Estimates, from a fitted model

Columns: ML-estimated enthalpy of formation [eV/at.]; ML-estimated modulus of compression [GPa]
Nb-Al-Cd compound NbAl1.2Cd1.8, -0.17 112
Cd3Si2I8Br6, -0.74 13.1
NiB2 (nickel boride), -0.15 241
Lu3Fe5O12 (lutetium iron oxide), -2.56 163
CsPdF3, -2.21 51
LaSi13, -0.09 89
Ga0.97In0.03Bi, -0.05 49.6
CaRu2, -0.05 146
Li8Ge2Zr3O14, -2.76 104
MgBr2Ag8 (P21/c), -0.29 64
Mn-Co compound Mn126Co13, -0.08 112
Os-Al compound OsAl3, -0.48 145
Zn0.22Mn2.78O4 (zinc manganese oxide), -2.03 173
Cr2As4O13, -1.68 86
Zn-Ni compound Zn3Ni2, -0.25 127
Sn2CN4, 0.06 89
Sr-Ni compound SrNi2, -0.09 83
GaIO, -1.47 29.5
ScTi3, -0.06 86
B6Fe5, -0.33 246
Ho-In compound Ho3In, -0.40 52
KN, -0.13 21.1
Ni2W3O8 (nickel tungsten oxide), -1.75 186
S2SiH4O10, -1.62 31.6
Te2Al3, -0.37 37.1
SiH2, 0.06 8.0
CoN1.764C0.196, 0.21 150
Fe4TiS8 (iron titanium sulfide), -0.76 69
TmHO, -2.54 119
Ti3Bi2, -0.35 80
Sm0.96Nd0.04FeO2.982 (samarium neodymium iron oxide), -2.84 181
MgSc2Si2AgPt3, -0.95 149